BaIn11Mn in No. 12 by ML-r²SCAN → interband contribution to ε2 at 5 eV 2.53
Mn6Nb3Co2Bi in No. 6 by ML-r²SCAN → interband contribution to ε2 at 5 eV 10.1
Rh6NiAu in No. 12 by ML-r²SCAN → interband contribution to ε2 at 5 eV 4.39
YPd3Zn4 in No. 71 by ML-r²SCAN → interband contribution to ε2 at 5 eV 5.47
CuScAsS3 in No. 63 by ML-r2SCAN+rVV10 → interband contribution to ε2 at 5 eV 8.24
La2Pt2Zn15 in R-3m by ML-r²SCAN → interband contribution to ε2 at 5 eV 7.21
CoRuBiSi in No. 216 by ML-r²SCAN → interband contribution to ε2 at 5 eV 9.8
ZnScO in No. 147 by ML-r²SCAN → interband contribution to ε2 at 5 eV 4.24
La3PdSi2 in No. 65 by ML-r²SCAN → interband contribution to ε2 at 5 eV 8.08
Ru2CoRh3 in No. 65 by ML-r²SCAN → interband contribution to ε2 at 5 eV 5.40
Ca2LaYSi4As4 in P2/m by ML-r²SCAN → interband contribution to ε2 at 5 eV 10.1
Y2Ru5B2Sb in No. 127 by ML-r²SCAN → interband contribution to ε2 at 5 eV 11.6